The numbers that follow are not calculations or measurements: all are machine-learned estimates of what the specified method would give. Some random noise has been added.

The surrogate r2SCAN meta-GGA number for the relaxed separation work (lower of the values for leaving the impurity on the film or on the substrate) of the K(110)-on-LaB₆(111) interface carrying 1.2e15 atoms/cm² of H (remark: not checked against measurements) is about 0.7 J m⁻².
Evaluating the stepwise interstitial binding energy for an extra B atom between lattice sites bound to a single SbV defect in diamond-cubic Ge (Fd-3m) (remark: all defects neutral) with surrogate HSE06 hybrid DFT gives 4.9 eV.
We report the surrogate HSE06 hybrid DFT binding energy (positive if they attract) (between neutral defects) for the complex formed by a Pd interstitial defect and a Se dopant on an O site in cubic Y2O3 (Ia-3, cubic) as 1.08 eV.
Checked the surrogate r2SCAN meta-GGA interfacial dopant segregation energy for an interstitial Ta atom placed at the VGe₂-on-Si(110) interface (remark: an idealized interface) and got -2.87 eV.
With exchange and correlation described by surrogate HSE06 hybrid DFT, the binding energy (positive if they attract) (between neutral defects) for Br on Ge's site next to F on Ge's site in zinc-blende SiGe (F-43m, an ordered alloy) is 2.6 eV.
The predicted interface segregation energy (referenced to the dopant inside the semiconductor, negative if the best interface site attracts it) for a substitutional Al atom where Hf meets Si(110) (remark: an idealized interface), using surrogate r2SCAN meta-GGA, is about -1.3 eV.
Note on an interstitial H atom sitting between the Re film and the Si(100) surface (remark: an idealized interface): interfacial dopant segregation energy with surrogate r2SCAN meta-GGA is about -1.7 eV.
We consider the W(110)/quartz-type SiO₂(0001) interface after the addition of 2.4e14 Si atoms per square centimetre (remark: this method failed a lab check: a work of adhesion's change between two substrates), for which the surrogate r2SCAN+rVV10 relaxed work of separation is 0.3 J m⁻².
The surrogate HSE06 hybrid DFT data give the overall binding energy for a dopant-vacancy complex of composition Be3CV in diamond-cubic Ge (Fd-3m) (remark: all defects neutral) as 1.6 eV.
Estimated trapping energy (energy released when the neutral cluster binds one more neutral interstitial) for the defect in diamond cubic Si (Fd-3m) made by adding the Na_i defect to the vacancy-dopant cluster InV (surrogate HSE06 hybrid DFT): 1.9 eV.
At the surrogate r2SCAN meta-GGA level, the bulk-to-interface segregation energy for P on the Si sublattice sitting between the PdGa film and the Si(111) surface (remark: an idealized interface) is -0.7 eV.
This section concerns Bi substituting for Ge at the boundary between Ge(100) and a film of Zn (hcp) (remark: an idealized interface), whose interfacial dopant segregation energy in surrogate r2SCAN meta-GGA is -1.3 eV.
Surrogate r2SCAN meta-GGA predicts the segregation energy (energy change on moving the dopant from inside the semiconductor to its most stable interface site) for an interface between amorphous Y₂Zr₂O₇ and Si₃Ge(001) containing a single N interstitial (remark: an idealized interface; a learned potential made the glass) to be -1.3 eV.
